# Learned estimates of DFT results for possibly hypothetical materials (not first-principles results)

compound	space group	theory	result
Ca4MgB3Sr6	No. 229	ML-DFT (r2SCAN)	absorption of a small sphere in water (700 to 1350 nm) 9 μm²/μm³
Y9Sc2Pd4Rh21	No. 28	ML-DFT (r2SCAN)	elastic constant (C33) 245 GPa
DyPtSn	No. 189	ML-DFT (r2SCAN)	daylight through a 10 nm film 24 %
LaInCoGeMo	No. 123	ML-DFT (r2SCAN)	density 8.0 g/cm³
CdAgScSe3	P21/m	ML-DFT (r2SCAN)	ionic permittivity 11
Rb4SrU3O12	No. 229	ML-r²SCAN shifted to the HSE06 gap + SOC	Abbe number 23
PbAl2O5	Cmcm	ML-r²SCAN + SOC	valence spin splitting coefficient α 0.000 eV Å
Hf3NbCr3Ga7Ru8	No. 139	ML-DFT (r2SCAN)	formation energy with spin-orbit coupling -0.5 eV/atom